| Crystal | Space group | System | Theory | Remark | Result |
|---|---|---|---|---|---|
| Ca2CuO2Br2 | P-1 | - | ML-DFT-HSE06 | - | estimated energy gap 3.3 eV |
| P42/mnm RuO2(100) on F-43m GaAs(110) | - | - | ML-r2SCAN+rVV10 with HSE06 band edges | this method failed a lab check | electron injection barrier 1.0 eV |
| ScB2(10-11)/Ba2ZrS4(001) | - | - | ML-r2SCAN+rVV10 | this method failed a lab check | work of separation 1.1 J/m^2 |
| a-SiO2/(F,Ag)Ox/a-HfO2 (F:Ag = 75:25 in the interlayer) | - | - | ML-DFT-r2SCAN | a learned potential made the glass; this method failed a lab check; the HfO2 is largely crystalline | gate threshold voltage shift -0.90 V |
| As3 S1 Sc8 Se4 | R-3m | - | ML-DFT-r2SCAN | - | estimated energy gap 0.0 eV |
| CaAgScS3 | P21/m | Pm on Ca's site | ML-r2SCAN with HSE06 band edges | further charges may be stable; 4f levels left out | (+1/0) donor level above the valence band 1.5 eV |
| Fe5SiAl2 | I4/mcm | - | ML-DFT-r2SCAN | - | plasma energy ħω_p 3.6 eV |
| Al2 Be1 Ge1 N4 | Pmn21 | temperature: 300 | ML-DFT-r2SCAN | - | κL (avg., isotopically pure, 300 K, r2SCAN-BTE) 82 W/m·K |
| F1 Zr2 | Pnnm | - | ML-DFT-r2SCAN | - | estimated energy gap 0.0 eV |
| K1 Mo1 O6 P1 | Fddd | - | ML-DFT-r2SCAN | - | CBM effective mass 6 m0 |
| a-Nb2O5 in contact with AlGaAs2 | - | - | ML-r2SCAN with hybrid band edges | a learned potential made the glass; this method failed a lab check | conduction band discontinuity ΔEc (positive if higher in the insulator) -0.2 eV |
| Ga1 H8 K1 N1 Sr4 | P3m1 | - | ML-DFT-HSE06 | - | enthalpy of formation -0.5 eV/atom |